Surrogate-model predictions

R-3m RbTmO2(10-14) on Fd-3m Ca2Nb2O7(110) | estimated r2SCAN+rVV10 | work of separation: 1 J/m²
AlB2-type YSi2(10-11) covered by Nb3Sn(100) | estimated r2SCAN+rVV10 | work of separation: 3.1 J/m²
CuScS2(11-20) covered by SrGa4(112) | estimated r2SCAN+rVV10 (remark: this method failed a lab check: work of separation) | work of separation: 1 J/m²
NaCl(100) covered by Gd3BiO3(100) | estimated r2SCAN+rVV10 | work of separation: 0.4 J/m²
MgAu(111) covered by AlB2-type YSi2(11-20) | estimated r2SCAN+rVV10 | work of separation: 1.7 J/m²